Machine-learning estimates, not calculations

monoclinic HfO2 [P21/c], Nb on Hf's site next to Si on O's site
functional: ML-HSE06
binding energy for neutral defects (positive = bound): 1.74 eV

2H-molybdenum disulfide [No. 194], Mg substitutional on Mo neighboring a Ti substitutional on Mo
functional: ML-HSE06
binding energy for $\mathrm{Mg_{Mo}}$′ + $\mathrm{Ti_{Mo}}$′ -> ($\mathrm{Mg_{Mo}}$–$\mathrm{Ti_{Mo}}$)′′ (positive = bound): 0.31 eV

c-boron nitride, H interstitial defect neighboring a Na interstitial defect
functional: ML-predicted HSE06
binding energy for $\mathrm{H_{i}}$′ + $\mathrm{Na_{i}}^{•}$ -> ($\mathrm{H_{i}}$–$\mathrm{Na_{i}}$)$^{×}$ (positive = bound): 1.71 eV

3C-silicon carbide, Ca substitutional on C neighboring an O substitutional on C
functional: estimated HSE06
binding energy for Fermi level at the conduction band minimum (positive = bound): 2.37 eV

cubic yttrium oxide, F substitutional on O neighboring a P substitutional on Y
functional: surrogate HSE06
binding energy for $\mathrm{F_{O}}^{•}$ + $\mathrm{P_{Y}}^{••}$ -> ($\mathrm{F_{O}}$–$\mathrm{P_{Y}}$)$^{•••}$ (positive = bound): 0.15 eV

wurtzite gallium nitride [No. 186], Ti substitutional on Ga neighboring a Na interstitial defect
functional: ML-estimated HSE06
binding energy for $\mathrm{Ti_{Ga}}^{•}$ + $\mathrm{Na_{i}}^{•}$ -> ($\mathrm{Ti_{Ga}}$–$\mathrm{Na_{i}}$)$^{••}$ (positive = bound): -0.36 eV

baddeleyite (zirconia), Sb substitutional on Zr neighboring a Cu interstitial defect
functional: ML-HSE06
binding energy for Fermi level in the middle of the gap (positive = bound): 0 eV

beta-silicon nitride, Fe substitutional on Si neighboring a Mn interstitial defect
functional: ML-predicted HSE06
binding energy for $\mathrm{Fe_{Si}}$′ + $\mathrm{Mn_{i}}^{••}$ -> ($\mathrm{Fe_{Si}}$–$\mathrm{Mn_{i}}$)$^{•}$ (positive = bound): 2.35 eV

cuprite cuprous oxide, N substitutional on O neighboring a Re substitutional on Cu
functional: ML-HSE06
binding energy for $\mathrm{N_{O}}$′ + $\mathrm{Re_{Cu}}^{•}$ -> ($\mathrm{N_{O}}$–$\mathrm{Re_{Cu}}$)$^{×}$ (positive = bound): 1.05 eV

carbon (C) [No. 227], substitutional S atom neighboring a Cl interstitial defect
functional: ML-HSE06
binding energy for $\mathrm{S_{C}}^{×}$ + $\mathrm{Cl_{i}}^{×}$ -> ($\mathrm{S_{C}}$–$\mathrm{Cl_{i}}$)$^{×}$ (positive = bound): 2.31 eV

rhombohedral LaAlO3 [R-3c], interstitial Cu next to interstitial Mn
functional: surrogate HSE06
binding energy for $\mathrm{Cu_{i}}^{••}$ + $\mathrm{Mn_{i}}^{•••}$ -> ($\mathrm{Cu_{i}}$–$\mathrm{Mn_{i}}$)$^{•••••}$ (positive = bound): -0.64 eV

tungstenite (tungsten disulfide) [No. 194], Ge substitutional on W neighboring a Ni interstitial defect
functional: ML-estimated HSE06
binding energy for Fermi level at the valence band maximum (positive = bound): 0.64 eV